Surrogate-model predictions

{"compound": "ferroelectric orthorhombic HfO2", "system": "substitutional P on the O site in the first coordination shell of the W_Hf substitutional defect", "method": "ML-predicted HSE06", "remark": "shallow levels aren't counted", "energy of the -2/-3 transition above the valence band top [eV]": 5.19}
{"compound": "4H-SiC", "system": "F_C-S_C pair", "method": "surrogate HSE06", "remark": "shallow levels aren't counted", "location of ε(0/-1) above the valence band edge [eV]": 3.08}
{"compound": "β-Ga2O3", "system": "complex of carbon at a gallium site and a Zn_Ga substitution", "method": "ML-HSE06", "remark": "shallow levels aren't counted", "+2/+1 charge-state transition energy above the VBM [eV]": 0.47}
{"compound": "α-quartz SiO2", "system": "single Sr atom replacing Si as a nearest neighbour of Sc occupying one Si site", "method": "ML-HSE06", "remark": "shallow levels aren't counted", "position of the +1/0 level above the VBM [eV]": 1.21}
{"compound": "diamond", "system": "H interstitial with the B_C substitutional defect as its nearest neighbour", "method": "ML-estimated HSE06", "remark": "shallow levels aren't counted", "transition level above valence band (0/-1) [eV]": 3.82}